# Values estimated by a neural network (not simulated directly)

- P21/m ZrSe3(001) on R-3m Bi2Te3(0001): ML-r²SCAN+rVV10 with HSE06 band edges valence offset (film less substrate) -0.4 eV
- C2/m SrBi2O4(100) on P63/mmc AgAlO2(10-10): ML-r²SCAN+rVV10 with HSE06 band edges valence offset (film less substrate) 0.5 eV